Machine-learning estimates, not calculations

bcc V (110)/cubic AuZn (100) interface | ML-predicted r2SCAN+rVV10 | work of separation (WoS): 3.6 J/m²
tetragonal PbTiO3 (100)/orthorhombic BaZnF4 (010) interface | ML-predicted r2SCAN+rVV10 | work of separation (WoS): 1.1 J/m²